Estimated by a model fitted to DFT

Calculations on a film of TaRu(110) on Pd(100) with ML-r2SCAN+rVV10 yield a work of separation of 5.64 J/m². Calculations on a film of LuS(100) on PrMg(100) with ML-r2SCAN+rVV10 yield a work of separation of 1.83 J/m².